Estimates from a network trained on simulations for possibly hypothetical materials.

amorphous molybdenum-silicon-boron (64 at.% Mo, 29 at.% Si and 7 at.% B) | ML-r2SCAN meta-GGA (remark: a learned potential made the glass) | E_form: -0.07 eV per atom